{"formula": "copper(001)/sodium fluoride (001) stack", "xc": "ML-r2SCAN+rVV10 with HSE06 band edges", "electron Schottky barrier [eV]": 3.98}
{"formula": "Tb4HfAl15", "sg": "R-3m", "case": "Al diffusion via vacancies, path: the easiest", "xc": "ML-r2SCAN on a learned potential's paths", "diffusion energy barrier [eV]": 0.60}
{"formula": "SrNi12Sb3", "sg": "P4/mmm", "xc": "ML-PBEsol", "estimated energy gap [eV]": 0.00}
{"formula": "amorphous Al-Si-La-O-N (cation ratio Al:Si:La = 63:32:5, N/(N+O) = 0.1)", "xc": "ML-r2SCAN", "remark": "a learned potential made the glass", "per-atom formation energy [eV atom⁻¹]": -2.88}
{"formula": "SrAl2Si4", "sg": "Fddd", "xc": "ML-r2SCAN", "shear modulus [GPa]": 37.6}
{"formula": "Cu2MgSnS4", "sg": "I-42m", "case": "C on the S site", "xc": "ML-r2SCAN with HSE06 band edges", "remark": "further charges may be stable", "trap level E_t − E_v (0/−) [eV]": 0.89}
{"formula": "SbCo2In", "sg": "Pmma", "case": "Co diffusion via vacancies, path: the easiest", "xc": "ML-r2SCAN on a learned potential's paths", "diffusion energy barrier [eV]": 1.43}
{"formula": "crystalline NbRu/amorphous hafnium silicate, with 7 interfacial O atoms per nm²", "xc": "ML-r2SCAN", "remark": "a learned potential made the glass", "unrelaxed work of separation [J m⁻²]": 1.68}